Formula & Symmetry & System & Functional & Ionization energy [eV] \\
\hline
Ca2MgTeO6 & Fm-3m & (110) surface, from the bulk band edges & ML-HSE06 hybrid DFT & 7.69 \\
MnWO4 & C2/m & (110) surface, from the bulk band edges & ML-HSE06 hybrid DFT & 6.36 \\
triclinic Ca4SeS3O16(1 1 -1) surface & P1 & from the bulk band edges & ML-HSE06 hybrid DFT & 8.07 \\
orthorhombic sodium calcium orthophosphate(1 0 1) surface & Pnma & from the bulk band edges & ML-HSE06 hybrid DFT & 6.30 \\
monoclinic tin niobate(1 1 0) surface & C2/m & from the bulk band edges & ML-r²SCAN+U & 6.10 \\
monoclinic Ti3AlN5(3 0 -2) surface & Cm & from the bulk band edges & ML-r2SCAN meta-GGA & 5.07 \\
monoclinic Cr5NaSe8(2 0 -1) surface & C2/m & from the bulk band edges & ML-HSE06 hybrid DFT & 4.81 \\
BaCaSi & Pnma & (001) surface, from the bulk band edges & ML-HSE06 hybrid DFT & 2.23 \\
monoclinic iron dinitrate(1 0 1) surface & P21/c & from the bulk band edges & ML-HSE06 hybrid DFT & 7.97 \\
rhombohedral ScMg3N3(10-17) surface & R-3m & from the bulk band edges & ML-r2SCAN meta-GGA & 3.61 \\
orthorhombic GeB4S7(2 1 0) surface & Pmn21 & from the bulk band edges & ML-r2SCAN meta-GGA & 5.92 \\
orthorhombic BeZnSi2N4(1 1 0) surface & Pna21 & from the bulk band edges & ML-r2SCAN meta-GGA & 6.68 \\
trigonal Hf2N2O(01-11) surface & P-3m1 & from the bulk band edges & ML-r2SCAN meta-GGA & 5.18 \\
rhombohedral Lu2Tl2BeO7(01-12) surface & R32 & from the bulk band edges & ML-HSE06 hybrid DFT & 6.65 \\
monoclinic TeSe2(2 0 -1) surface & C2/m & from the bulk band edges & ML-r²SCAN+rVV10 & 5.07 \\
Na4O(SO4) & P21 & (001) surface, from the bulk band edges & ML-HSE06 hybrid DFT & 4.62 \\
triclinic Mn2Sr3BaN6(1 0 1) surface & P-1 & from the bulk band edges & ML-HSE06 hybrid DFT & 2.61 \\
rhombohedral magnesium metagermanate(10-11) surface & R-3 & from the bulk band edges & ML-HSE06 hybrid DFT & 9.53 \\
orthorhombic Cr2GeO4(3 1 1) surface & Ama2 & from the bulk band edges & ML-r2SCAN meta-GGA & 5.30 \\
tetragonal dimagnesium silicate(0 0 1) surface & P4122 & from the bulk band edges & ML-HSE06 hybrid DFT & 7.64 \\
C11H8IN3O2 & P-1 & (111) surface, from the bulk band edges & ML-HSE06 hybrid DFT & 6.05 \\
monoclinic VZrO4(2 1 -1) surface & P2/c & from the bulk band edges & ML-r²SCAN+U & 6.13 \\
cubic MoZrF6(1 1 0) surface & Fm-3m & from the bulk band edges & ML-HSE06 hybrid DFT & 6.50 \\
monoclinic Al2Sr3S6(1 1 -1) surface & C2/c & from the bulk band edges & ML-HSE06 hybrid DFT & 5.76 \\
monoclinic AlBiSr3O6(0 1 0) surface & P21/c & from the bulk band edges & ML-r2SCAN meta-GGA & 3.25 \\
monoclinic TaAl5La3O14(1 0 0) surface & C2 & from the bulk band edges & ML-r2SCAN meta-GGA & 2.93 \\
rhombohedral Bi3GaInTl3O12(01-12) surface & R-3c & from the bulk band edges & ML-HSE06 hybrid DFT & 6.25 \\
cubic Sn3P4(1 0 0) surface & P-43m & from the bulk band edges & ML-HSE06 hybrid DFT & 5.52 \\
orthorhombic Ti4Zr2Li12Sr9N18(1 0 3) surface & Imm2 & from the bulk band edges & ML-r2SCAN meta-GGA & 2.77 \\
trigonal ZnSi4C4(10-12) surface & P-3m1 & from the bulk band edges & ML-HSE06 hybrid DFT & 5.16 \\
monoclinic TaO5As(1 1 -1) surface & C2/c & from the bulk band edges & ML-r2SCAN meta-GGA & 9.28 \\
orthorhombic PuNaK2O5(1 0 3) surface & Immm & from the bulk band edges & ML-r²SCAN+U & 5.13 \\